rhombohedral PbPtSe3 [R3m, no. 160]
functional: ML-r2SCAN+rVV10
compression modulus: 43.4 GPa

MgO(100) [Fm-3m]/Cu2HgSiTe4(001) [I-42m] heterostructure
functional: ML-r2SCAN+rVV10 with HSE06 band edges
VBO (MgO − Cu2HgSiTe4): -2.41 eV

orthorhombic Sc2NiP [Amm2, no. 38], Vac_P^×, phosphorus chemical potential at its upper limit
functional: ML-r2SCAN meta-GGA
formation enthalpy: 4.40 eV

1L PbI2 supported on NiTe2
functional: ML-r2SCAN+rVV10
work per unit area to rigidly separate the interface: 0.20 J m-2

1L MoSi2N4 supported on Zn(10-10)
functional: ML-r2SCAN+rVV10 with HSE06 band edges
remark: this method failed a lab check
Φ_Bn: 0.55 eV

TiCr2 contact to InAlAs2(001)
functional: ML-r2SCAN with HSE06 band edges
remark: this method failed a lab check
Φ_Bn: 0.56 eV

Rb5Ta2Nb3O10F10 [I4/m]
functional: ML-r2SCAN meta-GGA
modulus of rigidity (G): 32.9 GPa

orthorhombic Zn7Fe3Ge8 [Pmmn, no. 59]
functional: ML-r2SCAN meta-GGA
formation energy per atom: 0.07 eV per atom

1L WS2 covered by a-Zr0.7Be0.3O1.7
functional: ML-r2SCAN with hybrid band edges
remark: a learned potential made the glass; this method failed a lab check
conduction band offset (Zr0.7Be0.3O1.7 relative to WS2): 1.74 eV

orthorhombic La5BiSb4 [Cmme, no. 67]
functional: ML-r2SCAN+rVV10
estimated electronic band gap: 0.00 eV

tetragonal BeHfP2 [I-42d, no. 122]
functional: ML-r2SCAN meta-GGA
static dielectric constant: 13.6

Mo2B contact to O-terminated diamond(001)
functional: ML-r2SCAN meta-GGA
interfacial energy per unit area (γ_int): -1.21 J m-2